These calculated values have been blurred a little, so none is exact.

The approximate HSE06 number for the barrier to long-range migration in three dimensions of the F–vacancy pair moving on the O sublattice in yttria (Y₂O₃) (Ia3̄, bixbyite, 3+ charge state) (remark: The guest and the vacancy have formal charges of one sign, so they may repel, and be kept together only by the definition) is about 0.99 eV.
For a system consisting of C migration by the vacancy mechanism in HfO2 (Pca21, polar orthorhombic, on O's site, paired with a vacancy of O, charge -2), the approximate HSE06 E_mig along [0 0 1] is 2.91 eV.
For the E_mig within the (0 0 1) plane for migration of the Be interstitial in zinc oxide (ZnO) (2+ charge state), the approximate r2SCAN value is 0.6 eV.
Using approximate r2SCAN, we find that the E_mig along [0 0 1] for the Al–vacancy pair moving on the Zr sublattice in zirconium dioxide (ZrO₂) (P2₁/c, monoclinic, 5- charge state) (remark: The guest and the vacancy have formal charges of one sign, so they may repel, and be kept together only by the definition) is 1.99 eV.
For reference, the approximate r2SCAN E_mig within the (0 0 1) plane for W migration by the interstitial mechanism in TiO2 (P42/mnm, rutile, charge +6) is 1.6 eV.
The approximate r2SCAN functional places the barrier to long-range migration in three dimensions for Ag migration by the interstitial mechanism in CdTe (F-43m, zinc-blende, charge +1) at 0.2 eV.
Within the approximate r2SCAN approximation, the barrier to long-range migration in three dimensions for migration of the Mo interstitial in zinc sulphide (ZnS) (F4̄3m, zinc-blende, 3+ charge state, unpaired electrons: 3) takes the value 1.6 eV.
The value we adopt for the approximate HSE06 E_mig within the (0 0 1) plane of N migration by the vacancy mechanism in WSe2 (P63/mmc, bulk 2H, on Se's site, paired with a vacancy of Se, charge +1) is 3.6 eV.
Approximate HSE06 puts the E_mig within the (0 0 1) plane for S migration by the vacancy mechanism in SiC (P63mc, 4H, on Si's site, paired with a vacancy of Si, charge -2) at 4.87 eV.
In the approximate HSE06 description of migration of the Ar interstitial in copper(I) oxide (Cu₂O) (Pn3̄m, cuprite, neutral charge state), the barrier to long-range migration in three dimensions is about 0.50 eV.
